Li2CaCd2Te4 (C2/m) was studied in ML-r2SCAN+rVV10 shifted to the HSE06 gap, where its optical anisotropy Δn in the long-wavelength limit equals 0.053.
Within ML-r2SCAN shifted to the HSE06 gap, CaMgO₈S₂ (C2/m, #12) is found to have an optical anisotropy Δn in the long-wavelength limit of 0.029.
H₉RaRe (P6₃/mmc, #194) was studied in ML-r2SCAN shifted to the HSE06 gap, where its optical anisotropy Δn in the long-wavelength limit equals 0.035.
K2ScInI6 (I4/mmm) was studied in ML-r2SCAN+rVV10 shifted to the HSE06 gap, where its optical anisotropy Δn in the long-wavelength limit equals 0.070.
NaO₃ (I4/mcm, #140) was studied in ML-r2SCAN shifted to the HSE06 gap, where its optical anisotropy Δn in the long-wavelength limit equals 0.41.
K₃NaSe₈Sn₃ (P4/nbm, #125) was studied in ML-r2SCAN+rVV10 shifted to the HSE06 gap, where its optical anisotropy Δn in the long-wavelength limit equals 0.172.
Within ML-r2SCAN+rVV10 shifted to the HSE06 gap, C7H5Br2S2Re (P21/m) is found to have an optical anisotropy Δn in the long-wavelength limit of 0.266.
Li₂O₈Te₂U (P1̄, #2) was studied in ML-r2SCAN shifted to the HSE06 gap, where its optical anisotropy Δn in the long-wavelength limit equals 0.144.
Within ML-r2SCAN+rVV10 shifted to the HSE06 gap, P10H12O4W (Imm2) is found to have an optical anisotropy Δn in the long-wavelength limit of 0.120.
La₂O₁₄SbSc₂TaY₂ (P1̄, #2) was studied in ML-r2SCAN shifted to the HSE06 gap, where its optical anisotropy Δn in the long-wavelength limit equals 0.032.
Within ML-r2SCAN shifted to the HSE06 gap, BiF₆Ga (P1̄, #2) is found to have an optical anisotropy Δn in the long-wavelength limit of 0.0132.
Rb4ZrS4 (P42/nmc) was studied in ML-r2SCAN+rVV10 shifted to the HSE06 gap, where its optical anisotropy Δn in the long-wavelength limit equals 0.0077.
Al₂CaH₈ (C2/m, #12) was studied in ML-r2SCAN shifted to the HSE06 gap, where its optical anisotropy Δn in the long-wavelength limit equals 0.048.
Cl₆LaRh (C2, #5) was studied in ML-r2SCAN+rVV10 shifted to the HSE06 gap, where its optical anisotropy Δn in the long-wavelength limit equals 0.073.
Within ML-r2SCAN shifted to the HSE06 gap, Bi₂Na₃S₆U (C2/m, #12) is found to have an optical anisotropy Δn in the long-wavelength limit of 0.228.
Ca₂O₆TaY (P4mm, #99) was studied in ML-r2SCAN shifted to the HSE06 gap, where its optical anisotropy Δn in the long-wavelength limit equals 0.0250.